# Neural-network predictions for materials that may not exist (not simulated directly)

[ML-r2SCAN+rVV10] a-Hf31.6Mg5.3Al1.1O45.2N16.7 (remark: a learned potential made the glass): mass density = 9.06 g/cm³